Machine-learning estimates for real and hypothetical materials.

Formula, Space group, System, Functional, Remark, Result
Ba2CeGeO6, "Fm-3m, No. 225", -, ML-HSE, -, estimated energy band gap 3.96 eV
interface between HfZrO4 and 4H-SiC, -, -, ML-r2SCAN with hybrid band edges, a learned potential made the glass; this method failed a lab check, conduction band discontinuity (HfZrO4 relative to 4H-SiC) 0.56 eV
HfO2, I41/amd, (101) surface, ML-GGA-PBEsol, -, E_vac − E_VBM 7.33 eV
non-crystalline Al0.58Y0.22Si0.11Ta0.09O1.645, -, -, ML-HSE, a learned potential made the glass, estimated Eg including tail states 5.32 eV
HgMo2O7, Fdd2, -, ML-r²SCAN, -, static εr 12.5
Pt8Mg4Ge4AsTe15, Cm, (210) surface, ML-r²SCAN, -, surface energy γ 0.51 J m-2
Ge15Se8S4O3, C2, -, ML-r2SCAN+rVV10, -, shear elastic modulus 18.4 GPa
CdZnAsP, "P212121, No. 19", O on the P site (O_P), ML-HSE, further charges may be stable, (+1/0) thermodynamic transition level above the valence band edge 0.77 eV
TlPF6, R-3m, F on P's site, ML-DD-RSH-CAM, further charges may be stable, (+1/0) thermodynamic transition level above the valence band edge 2.47 eV
CsRbCdSnS4, "P-42c, No. 112", -, ML-r2SCAN+rVV10, -, "κL (avg., isotopically pure, 300 K, r2SCAN-BTE) 1.14 W/m-K"
ordered Ge0.25Si0.75O2, "P3221, No. 154", Zn on the Ge site (Zn_Ge), ML-HSE, further charges may be stable, (0/-1) thermodynamic transition level above the valence band edge 2.01 eV
PtB, "Pnma, No. 62", "neutral Pt-site vacancy (V_Pt), Pt-rich", ML-r²SCAN, -, E_form 1.91 eV